{"compound": "MnPtSi(210) slab", "space_group": "No. 62", "method": "ML-r2SCAN", "r²SCAN ΔE_ads(F) [eV]": -1.17}
{"compound": "Li6Si10Ag4O25(01-2) slab", "space_group": "No. 1", "system": "from the bulk band edges", "method": "ML-r2SCAN", "ionization potential [eV]": 5.90}